Estimates, from a fitted model

For each compound: ML-estimated volume per atom [Å³]; ML-estimated Young's modulus [GPa]; ML-estimated formation enthalpy [eV/at.]
AgN₄Se₄H₂, 17.33, 17, 0.36
Ga₂RhTi₄Cl₇Pd₄, 18.55, 64, -1.16
Au₈Ti, 16.70, 90, -0.15
CdBa₇O₁₂, 17.64, 80, -2.29
RbMgGaTe₃, 34.8, 26, -0.91
BaSnB₂O₆, 12.63, 110, -2.68
CsGa₂Rh, 28.2, 37, -0.43
K₃HPtS₂I₂O₆, 20.7, 25, -1.40